Machine-learning estimates, not calculations

We ran ML-estimated HSE06 on B on the Zr site paired with a Zr vacancy [-5] in monoclinic ZrO2 and found that its migration enthalpy is 2.22 eV.
We ran ML-estimated HSE06 on a complex of Ga on the C site and S in place of one C atom in 4H-SiC and found that its neutral-state association energy is 2.15 eV.
We ran ML-HSE06 on Cd replacing a Si atom next to an extra, interstitial Na atom in α-quartz SiO2 and found that its binding energy (positive if they attract) (between neutral defects) is 7.3 eV.
When Al on Hf's site next to Lu on Hf's site in m-HfO2 is calculated with ML-estimated HSE06, the complex binding energy with E_F at the conduction band's bottom is -0.01 eV.
We ran ML-estimated HSE06 on a nearest-neighbor pair of an yttrium atom occupying a gallium site and a Nb_Ga substitution in β-Ga2O3 (space group C2/m) (remark: shallow levels aren't counted) and found that its ε(+2/+1) referenced to the valence band edge is 2.83 eV.
When Sr_Pt with a neighbouring V_Pt in fcc Pt is calculated with ML-estimated r2SCAN, the energy barrier for diffusion (excluding formation) is 2.02 eV.
We ran estimated HSE06 on a complex of fluorine at a tellurium site and a hydrogen interstitial in zinc-blende ZnTe and found that its complex binding energy, F_Te(-1) + H_i(-1) → F_Te–H_i(-2) is 0.55 eV.
When migration of the vanadium interstitial in garnet Y3Al5O12 (q = +2) is calculated with ML-r2SCAN, the migration barrier is 1.16 eV.
We ran estimated r2SCAN on mobile interstitial Mn [+1] in InGaAs2 (space group P-4m2) (ordered zinc-blende) and found that its migration barrier is 0.43 eV.
When Hf in place of one Si atom beside Ga in place of one Si atom in hafnon, HfSiO4 is calculated with estimated HSE06, the binding energy (positive if they attract) (Fermi level at the conduction band's bottom) is -0.22 eV.
We ran ML-estimated HSE06 on Li at a site normally held by Y immediately neighbouring W on the Y sublattice in cubic Y2O3 and found that its reaction energy gain for Li_Y(-2) + W_Y(+1) → Li_Y–W_Y(-1) is 0.83 eV.
We ran ML-predicted r2SCAN on interstitial N, q = -3 in zinc-blende AlAs and found that its long-range migration barrier is 1.65 eV.
We ran estimated HSE06 on a vacant S site adjacent to substitutional Na on the Mo site in bulk 2H-MoS2 (remark: shallow levels aren't counted) and found that its ε(-1/-2) referenced to the valence band edge is 0.91 eV.
We ran ML-HSE06 on the As_O-Ge_Zn pair in wurtzite ZnO (space group P63mc) and found that its binding energy (positive if they attract) (between neutral defects) is 2.55 eV.
We ran ML-HSE06 on Se_P with a neighbouring V_P in the -2 charge state in zinc-blende GaP and found that its migration barrier is 3.08 eV.
We ran ML-predicted HSE06 on interstitial Fe next to interstitial vanadium (V, which isn't a vacancy) in diamond cubic Si (space group Fd-3m) and found that its association energy (neutral pair from neutral constituents, energy released on pairing) is 0.74 eV.
We ran ML-HSE06 on In substituting Ge and migrating via a Ge vacancy, q = -5 in rutile GeO2 and found that its activation energy for migration is 2.6 eV.
We ran ML-HSE06 on Ga substituting for Ge with an interstitial H atom as its nearest neighbour in zinc-blende SiGe (an ordered alloy) (remark: shallow levels aren't counted) and found that its transition level above valence band (0/-2) is 1.04 eV.
When As_i(-1) in TiO2 (rutile) is calculated with ML-r2SCAN, the migration barrier is 0.92 eV.
We ran ML-HSE06 on one Sc atom in place of a host Mg atom as a nearest neighbour of the Sb-on-Mg substitution in rock-salt MgO (remark: shallow levels aren't counted) and found that its position of the +4/+3 level above the VBM is 2.33 eV.
We ran ML-predicted HSE06 on N at an interstitial site directly beside Li substituting for Al in wurtzite AlN and found that its charge-conserving binding energy for Li_Al(-1) + N_i(+1) → Li_Al–N_i(0) is 2.55 eV.
We ran ML-HSE06 on the 1NN complex of the Be_i defect with the Cl-on-Ge substitution in diamond-cubic Ge and found that its binding energy (positive if they attract) (Cl_Ge(+1) + Be_i(+2) → Cl_Ge–Be_i(+3)) is 1.07 eV.
When a Ga atom occupying an As site next to a Fe interstitial in zinc-blende GaAs is calculated with ML-predicted HSE06, the pair binding energy at total charge -1 is 1.07 eV.
When Cr at an interstitial site in the first coordination shell of Sb on the Sn sublattice in rutile SnO2 (space group P42/mnm) is calculated with estimated HSE06, the binding energy (positive if they attract) (Sb_Sn(+1) + Cr_i(+2) → Sb_Sn–Cr_i(+3)) is -0.71 eV.
We ran estimated HSE06 on a complex of Sc in place of one Zr atom and substitutional Y on the Zr sublattice in HfZrO4 (space group Pc) (an ordered alloy) and found that its binding energy (positive if they attract) (Sc_Zr(+1) + Y_Zr(0) → Sc_Zr–Y_Zr(+1)) is 0.96 eV.
When P(i)(+1) in CdTe (zinc-blende) is calculated with surrogate HSE06, the diffusion barrier is 0.58 eV.
When B occupying one Ga site in the first coordination shell of an interstitial O atom in wurtzite GaN is calculated with ML-estimated HSE06 (remark: shallow levels aren't counted), the (0/-2) level measured from the valence band maximum is 2.9 eV.
We ran estimated r2SCAN on substitutional S on the C sublattice diffusing with a C vacancy in rock-salt TaC and found that its hopping barrier for long-range diffusion is 3.84 eV.
We ran ML-predicted HSE06 on the 1NN complex of one Ga atom in place of a host C atom with Si substituting for C in C (space group Fd-3m) and found that its binding energy (positive if they attract) (between neutral defects) is -0.99 eV.
We ran ML-estimated HSE06 on a nearest-neighbor pair of Nb on the Zn site and an Al atom occupying a Zn site in InGaZnO4 (space group P2/m) (an ordered alloy) (remark: shallow levels aren't counted) and found that its ε(+3/+2) referenced to the valence band edge is 2.31 eV.
We ran ML-estimated r2SCAN on Ge_Zr with a neighbouring V_Zr in ZrN (space group Fm-3m) (rock-salt) and found that its migration barrier is 3.08 eV.
We ran estimated HSE06 on a complex of the O vacancy and the C-on-O substitution at nearest-neighbour separation in α-SnO (space group P4/nmm) and found that its association energy for C_O(+4) + v_O(0) → C_O–v_O(+4) is 1.01 eV.